All results below come from a machine-learned surrogate that estimates what the named method would give; none is a calculation or measurement. Some random noise has been added.

In surrogate HSE06, the binding energy (separated minus paired, all defects neutral) associated with the 1NN complex of one Na atom in an interstitial position with interstitial Zn in ZnTe is 1.2 eV.
Surrogate HSE06 association energy (energy released on pairing, with all species neutral) for anatase TiO2 with an extra N atom between lattice sites sitting right next to an interstitial H atom: 3.0 eV.
Surrogate HSE06 pair stabilization energy (energy saved by combining two neutral defects into a neutral complex) for monolayer MoS2 in which a vacancy on the S sublattice has captured an adsorbed Ti atom: 2.75 eV.
The short answer is that the surrogate HSE06 defect-defect binding energy for one Se atom in place of a host N atom immediately neighbouring one Ta atom in an interstitial position in cubic BN (remark: all defects neutral) is about 0.8 eV.
The surrogate HSE06 value of the pair dissociation energy (energy needed to split the neutral pair into isolated neutral defects) for a defect pair in GaP (F-43m) with substitutional Cl on the P site next to an interstitial Pd atom is 0.9 eV.
For a complex of the Zr_i defect and the S_As substitutional defect at nearest-neighbour separation in InGaAs2, the surrogate HSE06 neutral-pair binding energy is 0.4 eV.
Property: neutral-state binding energy; system: the nearest-neighbour pair of Pt substituting for N and a vacancy on the O sublattice in Si2N2O (Cmc21); surrogate HSE06 value: about 2.3 eV.
The surrogate HSE06 value of the neutral-pair binding energy for a defect pair in MgO (Fm-3m) with substitutional Sn on the Mg site next to Sn substituting for Mg is about 1.5 eV.
Our surrogate HSE06 estimate of the pairing energy (isolated neutral defects minus neutral pair, positive if bound) for a single Fe interstitial as a nearest neighbour of Zn at a site normally held by Ga in zinc-blende GaAs is 1.48 eV.
In this work, the pairing energy (isolated neutral defects minus neutral pair, positive if bound) for an empty N lattice site paired with a single Sb atom replacing O at nearest-neighbour distance in orthorhombic Si2N2O at the surrogate HSE06 level is 2.3 eV.
Surrogate HSE06 | C occupying one Se site paired with Pt substituting for W at nearest-neighbour distance in bulk 2H-WSe2 | binding energy (drop in energy from two distant neutral defects to one neutral pair) | 0.62 eV
Modelling the Sr_Ca substitutional defect with the Mo_i defect as its nearest neighbour in fluorite CaF2 with surrogate HSE06, one finds that the neutral-state binding energy is about 1.2 eV.
